A fitted model's guesses for real and hypothetical materials

According to ML-r2SCAN meta-GGA, tetragonal AuIr3Y2Ge4 (P-4m2) has an imaginary part of the interband dielectric function at 1.25 eV of 30.0.
At the ML-r2SCAN+rVV10 level, tetragonal W2Ta3 (I4/mmm) shows an imaginary part of the interband dielectric function at 1.25 eV of 17.2.
At the ML-r2SCAN+rVV10 level, rhombohedral MnTa2Se6 (R-3m) shows an imaginary part of the interband dielectric function at 1.25 eV of 10.3.
At the ML-r2SCAN meta-GGA level, tetragonal La2Sb3Pd4Au2 (P-4m2) shows an imaginary part of the interband dielectric function at 1.25 eV of 17.3.
According to ML-r2SCAN meta-GGA, HfS (Fm-3m) has an imaginary part of the interband dielectric function at 1.25 eV of 15.1.
At the ML-r2SCAN+rVV10 level, orthorhombic CuPSe (Pmn21) shows an imaginary part of the interband dielectric function at 1.25 eV of 7.9.
According to ML-r2SCAN meta-GGA, tetragonal Al3WMn2 (P4/mmm) has an imaginary part of the interband dielectric function at 1.25 eV of 33.3.
At the ML-r2SCAN meta-GGA level, orthorhombic CuZnMg6 (Amm2) shows an imaginary part of the interband dielectric function at 1.25 eV of 51.6.